| Formula | Functional | Interfacial energy γ [J m-2] |
|---|---|---|
| NbCrN contact to Si(001), with B segregation | ML-r2SCAN | 0.68 |
| HfSn contact to AlSb(001) | ML-r2SCAN | 0.63 |
| HfOs contact to α-Ga$_{2}$O$_{3}$(0001) | ML-r2SCAN | -0.78 |
| IrO$_{2}$ contact to Cd$_{2}$SeTe(110) | ML-r2SCAN | -0.12 |
| HfRh contact to N-terminated diamond(001) | ML-r2SCAN | 1.55 |
| VP$_{4}$ contact to SiGe(001) | ML-r2SCAN | 1.05 |
| Rh$_{2}$Sn contact to CdTe(001) | ML-r2SCAN | 0.76 |
| Er3Si5 on InAlP2(110) | ML-r2SCAN | -0.15 |
| Ta$_{2}$B contact to Si(111) | ML-r2SCAN | 1.19 |
| NbIr$_{3}$ contact to AlP(001) | ML-r2SCAN | 1.08 |
| Zr2Ag on BAs(110) | ML-r2SCAN | -0.58 |
| YH2 on N-terminated diamond(110) | ML-r2SCAN | 4.30 |
| Ta$_{2}$AlC contact to GaP(001) | ML-r2SCAN | 0.56 |
| NbRh$_{3}$ contact to Si(110) | ML-r2SCAN | -0.94 |
| TaRu contact to Si(111), with In segregation | ML-r2SCAN | 0.10 |
| ZrNi$_{2}$Si$_{2}$ contact to CdTe(001) | ML-r2SCAN | 1.04 |
| ZrMo$_{2}$ contact to InGaAs$_{2}$(001) | ML-r2SCAN | 0.01 |
| ZrGe contact to diamond(110) | ML-r2SCAN | 3.57 |
| NiGe contact to 4H-SiC(000$\bar{1}$) | ML-r2SCAN | 1.71 |
| CaAg contact to GaN(000$\bar{1}$) | ML-r2SCAN | 0.96 |
| TiSe contact to In$_{2}$AsP(001) | ML-r2SCAN | 0.55 |
| ZrTe$_{3}$ contact to InP(110) | ML-r2SCAN | 0.46 |
| ScNi$_{2}$ contact to InGaAs$_{2}$(110) | ML-r2SCAN | 0.16 |
| Ti$_{2}$N contact to Ga$_{2}$AsSb(110) | ML-r2SCAN | 1.02 |